Machine-learning estimates, not calculations

3C-SiC, Sc on C's site next to interstitial K by ML-HSE06 -> energy lowering upon pairing, Sc_C(-1) + K_i(+1) → Sc_C–K_i(0) 0.98 eV
Si-I, complex of one Au atom in place of a host Si atom and the Pd_Si substitutional defect at nearest-neighbour separation by estimated HSE06 -> binding energy (attraction positive) for Au_Si(0) + Pd_Si(0) → Au_Si–Pd_Si(0) 1.51 eV
wurtzite GaN (space group P63mc), Na at a Ga site beside substitutional Be on the Ga sublattice by ML-HSE06 (remark: shallow levels aren't counted) -> ε(-2/-3) − E_V 2 eV
α-Al2O3, complex of substitutional Na on the Al sublattice and a C atom at an interstitial site by surrogate HSE06 (remark: shallow levels aren't counted) -> -2/-3 level below the conduction band minimum 1.96 eV
polar orthorhombic HfO2, Zr_Hf-Cr_i complex by ML-predicted HSE06 -> pair binding energy at total charge +4 0.1 eV
hexagonal La2O3 (space group P-3m1), In in place of one La atom next to a Be atom at an interstitial site by ML-estimated HSE06 -> complex binding energy, In_La(0) + Be_i(0) → In_La–Be_i(0) 0.58 eV
c-In2O3, F on O's site next to S on O's site by surrogate HSE06 -> energy released by the reaction F_O(+1) + S_O(+6) → F_O–S_O(+7) -1.48 eV
bulk hexagonal BN, Ca substituting for B with C substituting for N as its nearest neighbour by surrogate HSE06 (remark: shallow levels aren't counted) -> +2/+1 level relative to the VBM 0.56 eV
β-Ga2O3, complex of yttrium replacing a gallium atom and interstitial nitrogen by estimated HSE06 (remark: shallow levels aren't counted) -> ε(0/-1) − E_V 2.66 eV
zinc-blende ZnTe, +1 state of Zr in interstitial configuration by ML-estimated r2SCAN -> energy barrier for diffusion (excluding formation) 1.56 eV
zinc-blende GaAs (space group F-43m), single K interstitial as a nearest neighbour of substitutional Si on the Ga site by estimated HSE06 -> complex binding energy for total charge +2 -0.32 eV
wurtzite ZnO (space group P63mc), complex of the Si-on-Zn substitution and the N_i defect at nearest-neighbour separation by estimated HSE06 -> complex binding energy with E_F at the conduction band's bottom 1.78 eV
α-quartz SiO2, F-on-O substitution immediately neighbouring a single Na atom replacing Si by ML-predicted HSE06 -> binding energy of the complex formed via F_O(+1) + Na_Si(-2) → F_O–Na_Si(-1) 4.42 eV
diamond-cubic Ge, N-on-Ge substitution as a nearest neighbour of the Pd_Ge substitutional defect by surrogate HSE06 -> binding energy (positive if they attract) (between neutral defects) 1.32 eV
monoclinic ZrO2, Ga interstitial with charge -1 by estimated HSE06 -> rate-limiting migration barrier 2.11 eV
rutile TiO2, nearest-neighbor pair of a V_Ti vacancy and sulfur on the oxygen site by ML-predicted HSE06 -> charge-neutral pair binding energy 4.18 eV
Hf0.5Zr0.5O2 in hafnia's polar orthorhombic form, with Hf and Zr in alternate (001) planes, complex of an Al atom occupying a Zr site and an extra, interstitial Cr atom by ML-estimated HSE06 -> binding energy at E_F = mid-gap 1.27 eV
InGaZnO4 (space group P2/m), Nb on Zn's site next to a vacancy of Zn, an ordered alloy by ML-predicted HSE06 -> binding energy (positive if they attract) (Fermi level at the conduction band's bottom) 1.6 eV
cubic GaSb, substitutional C on the Sb site with the H interstitial as its nearest neighbour by ML-predicted HSE06 -> binding energy (positive if they attract) (between neutral defects) 2.09 eV
zinc-blende InP (space group F-43m), Ga in place of one P atom beside substitutional Ba on the In sublattice by estimated HSE06 (remark: shallow levels aren't counted) -> 0/-1 thermodynamic level below the CBM 0.38 eV
rock-salt MgO, La in place of one Mg atom paired with N replacing an O atom by ML-estimated HSE06 (remark: shallow levels aren't counted) -> CBM-referenced depth of ε(+2/+1) 5.92 eV
diamond, Lu_C-N_C pair by ML-predicted HSE06 -> energy lowering upon pairing, Lu_C(-1) + N_C(+1) → Lu_C–N_C(0) 3.83 eV